Estimates, from a fitted model

Table. ML-estimated band gap [eV].
LiHgP: 0.63
CsCa2Sb3O10: 3.84
Ba0.69Sr0.31Ti0.5Zr0.5O3: 3.35
Ba6Al2SnSe11: 2.17
In0.02Ga1.98HgSe4 (No. 82): 1.94
Dy1.98Nd0.02O3: 5.02
Ba0.11Sr0.89MoO4 (I41/a): 4.49
KLaSiSe4: 2.94
Hg2Tl2Te3: 0.83
LiLa2TaO5.7F0.3 (No. 14): 4.71
Nd4GdS3N3: 1.81
Bi1.9In0.1O3 (No. 159): 2.90
Rb0.5K1.5OsCl6: 1.78
Mn3Ti2(SiSe4)3: 0.92
Yb2Ba0.03Cd0.97S4: 2.46
ZnGe0.96Sn0.04P2: 1.99
ScPtBi: 0.09
Ce2S2.25O0.75: 1.78
GdSeI: 2.96
ReSeO: 1.02
Cu2Mn0.7Zn0.3GeSe4: 1.46
H9Na2Re: 5.43
Cs3AsSeICl3: 2.43
MnTl2S4: 1.29